Surrogate-model predictions

When orthorhombic RuSb<sub>2</sub> (010) on top of orthorhombic Cu<sub>2</sub>HgSiS<sub>4</sub> (110) is calculated with ML-r2SCAN+rVV10, the ideal work of separation is 0.71 J/m2. We ran ML-r2SCAN+rVV10 on cubic TiN (100) on top of orthorhombic V<sub>2</sub>B<sub>3</sub> (010) and found that its ideal work of separation is 5.82 J/m2. When WS2(0001) [P6_3/mmc] covered by LiCoO2(0001) [R-3m] is calculated with ML-r2SCAN+rVV10, the ideal work of separation is 0.57 J/m2. When cubic Cs (110) on top of cubic Pt (111) is calculated with ML-r2SCAN+rVV10, the ideal work of separation is 1.58 J/m2.